ML-r2SCAN meta-GGA predicts that NbAl12 (space group Im-3, cubic) has an atomization energy per atom of 3.85 eV/atom. ML-r2SCAN meta-GGA predicts that Ag16Zn8Ti7O28(CO4) (space group I-4, tetragonal) has an atomization energy per atom of 4.49 eV/atom. ML-r2SCAN meta-GGA predicts that Rh3Zn2Sn (space group P-3m1, trigonal) has an atomization energy per atom of 4.27 eV/atom. ML-r2SCAN meta-GGA gives TbNiZn11 (space group C2/m) an atomization energy per atom of 2.15 eV/atom.